Approximate values: calculated results with some random noise added.

For a defect pair of a substitutional Si impurity at the Hf site and a substitutional Ga impurity at the Hf site (Si<sub>Hf</sub>–Ga<sub>Hf</sub>) in monoclinic ordered Hf<sub>0.5</sub>Zr<sub>0.5</sub>O<sub>2</sub> (Pc, an ordered alloy) (remark: some electrons of Ga_Hf–Si_Hf(-3) may be the host's own), the approximate DFT-HSE06 transition level above valence band (-1/-3) is about 4.9 eV.
For reference, the approximate DFT-HSE06 binding energy (positive if they attract) (between neutral defects) for a defect pair of a substitutional Ti impurity at the In site and a substitutional Ga impurity at the In site (Ti<sub>In</sub>–Ga<sub>In</sub>) in cubic In<sub>2</sub>O<sub>3</sub> is about 0.0 eV.
Our approximate DFT-HSE06 estimate of the binding energy (positive if they attract) (between neutral defects) for F on O's site next to a vacancy of O in rutile SnO2 (P42/mnm) is about 0.43 eV.
Note that the approximate DFT-HSE06 binding energy (positive if they attract) (Fermi level at the valence band's top) for Al on Ga's site next to interstitial F in wurtzite GaN (P63mc) (remark: Al_Ga–F_i can rearrange into a lower defect; F_i can rearrange into a lower defect) is about 0.23 eV.
